Note: every value here is a machine-learned estimate of the named method's result; none was calculated or measured. Some random noise has been added.

The ML-predicted hybrid DFT (HSE06) value of the binding energy (> 0 is attractive) for neutral pair from neutral constituents for a Na–Cl defect pair (Na_i–Cl_Si) in silicon is about 1.6 eV.
ML-predicted DFT (r2SCAN) | TiN(001) deposited over an amount of sulfur equivalent to 0.10 ML on N-terminated TaN(10-12) (tungsten carbide structure) (remark: not checked against measurements) | relaxed work of adhesion | 0.5 J m⁻²
ML-predicted hybrid DFT (HSE06) predicts the binding energy E<sub>b</sub> (neutral defects, positive if bound) for a pair made of tungsten on a lattice site and iron at an interstitial site (W<sub>Ge</sub>–Fe<sub>i</sub>) in diamond-cubic Ge (Fd-3m, No. 227) to be 2.2 eV.
ML-predicted r²SCAN+rVV10 | the Sn(100)/TaSi2(10-11) (C40 type) stack with 1.4e15 atoms/cm² of boron between the layers (remark: this method has passed no lab check, and failed one on pairs that react) | film-substrate work of separation (including relaxation, with the impurity remaining on the surface where it is more stable) | 0.78 J m⁻²
The ML-predicted hybrid DFT (HSE06) number for the pair binding energy (neutral pair from neutral constituents, energy released on pairing) of a pair made of a W interstitial and Ge-site Zr in zinc-blende GeSi (ordered alloy phase) is 1.2 eV.
Our ML-predicted hybrid DFT (HSE06) estimate of the Eb (neutral defects, > 0 is attractive) for an Au_Si-Zr_Si pair in Si is 1.29 eV.
With the ML-predicted hybrid DFT (HSE06) functional, the association energy (energy released on pairing, with all species neutral) for the product of an adsorbed zinc atom falling into the V_S defect in MoS2 monolayer works out to 2.62 eV.
For the TiAl2 (relaxed from COD 1528043)/Si(110) heterointerface hosting the magnesium-on-Si substitution (remark: an idealized interface), ML-predicted DFT (r2SCAN) gives the dopant segregation energy as -2.74 eV.
The ML-predicted r²SCAN+rVV10 value of the relaxed separation work for Fe(110) deposited over manganese at a coverage of 1 ML on Co-terminated CoSi(111) (FeSi type) (remark: this method has passed no lab check, and failed one on pairs that react) is about 3.6 J m⁻².
Based on ML-predicted DFT (r2SCAN), the interface segregation energy for interstitial iron located at the Si(111)/LaRh3 boundary (remark: an idealized interface) is estimated at about -1.9 eV.
